{"compound": "BaLaVO4", "space_group": "I4mm", "method": "ML-r²SCAN+U", "universal anisotropy index": 0.20}
{"compound": "Co2TaV3O8", "space_group": "R-3m", "method": "ML-r²SCAN+U shifted to the HSE06 gap", "refractive index at 589 nm (along c)": 2.4}
{"compound": "Ta4CN3", "space_group": "I4/mmm", "method": "ML-DFT-r2SCAN", "density [g/cm³]": 15}
{"compound": "rhombohedral CaSnF6(01-12) with an orthorhombic CaTi2O4(021) overlayer", "method": "ML-r²SCAN+rVV10", "shortest distance across [Å]": 1.9}
{"compound": "MgCr6P4", "space_group": "P-6m2", "method": "ML-DFT-r2SCAN", "Curie Weiss temperature [K]": -924}
{"compound": "Nb6SnBi2Ir6", "space_group": "Pmm2", "method": "ML-DFT-r2SCAN", "absorption of a small sphere in water (400 to 700 nm) [μm²/μm³]": 7.9}
{"compound": "MgAlP4Pt3", "space_group": "I4/m", "method": "ML-DFT-r2SCAN", "vibrational free energy (298 K) [meV/atom]": 1}
{"compound": "RaBrCl", "space_group": "Pnma", "system": "temperature: 300 K", "method": "ML-r²SCAN+rVV10", "median speed (heat carriers) [km/s]": 1.4}